triclinic VScTe$_{2}$O$_{8}$ [P-1] by ML-r2SCAN and r2SCAN+rVV10 => ε$_{s}$ 19.1
monoclinic Sn$_{3}$InSbTeS$_{8}$ [C2/c] by ML-r2SCAN+rVV10 => ε$_{s}$ 25.8